Estimates, from a fitted model

ML-estimated thermal conductivity [W/(m K)]
Na12Cd3BP7 is 1.58
Co₂Os intermetallic is 53
SiZn3H6V6N9F7 is 4.07
calcium barium gold oxide (Ca₄BaAu₂O₈) is 2.31
NaZn₂Ag₂H₅C₄O₁₄ is 0.97
sodium lutetium thallium fluoride (NaLu₀.₂₂Tl₀.₇₈F₄) is 1.45
Gd3AgPtF14 is 1.22
magnesium antimonide (MgSb) is 2.90